## BaTi4N4 (P-42m)
ML-DFT-r2SCAN results
bare plasma frequency ωpl: 2.8 eV

## HfZrFeIr (F-43m)
ML-DFT-r2SCAN results
bare plasma frequency ωpl: 4.3 eV

## Ba3Ni6Ge4P2 (Immm)
ML-DFT-r2SCAN results
bare plasma frequency ωpl: 3.3 eV

## Ir5GaZr4 (P4/mmm)
ML-DFT-r2SCAN results
bare plasma frequency ωpl: 5.4 eV

## Mg4InSn5 (P4/mmm)
ML-DFT-r2SCAN results
bare plasma frequency ωpl: 8.2 eV

## AuBiP (P3m1)
ML-DFT-r2SCAN results
bare plasma frequency ωpl: 7.4 eV

## LaFe2P (R-3m)
ML-DFT-r2SCAN results
bare plasma frequency ωpl: 2.7 eV

## Nb2Cr15Ge6Pd20Pt5 (P1)
ML-DFT-r2SCAN results
bare plasma frequency ωpl: 1.7 eV

## TaPd5Sc (R-3m)
ML-DFT-r2SCAN results
bare plasma frequency ωpl: 3.1 eV

## VAu (P2_1/m)
ML-DFT-r2SCAN results
bare plasma frequency ωpl: 3.2 eV

## DyScSi2Rh2 (P-3m1)
ML-DFT-r2SCAN results
bare plasma frequency ωpl: 4.6 eV

## Cu3SiS4 (Pmn21)
ML-DFT-r2SCAN results
bare plasma frequency ωpl: 2.1 eV

## DySnIrPt4 (C2/c)
ML-DFT-r2SCAN results
bare plasma frequency ωpl: 3.0 eV

## AlGa4Ag4Pd2Pt4 (Pc)
ML-DFT-r2SCAN results
bare plasma frequency ωpl: 4.9 eV

## Au3Sn4As (Cmmm)
ML-DFT-r2SCAN results
bare plasma frequency ωpl: 6.9 eV

## LaBa3Pt (Cm)
ML-DFT-r2SCAN results
bare plasma frequency ωpl: 1.4 eV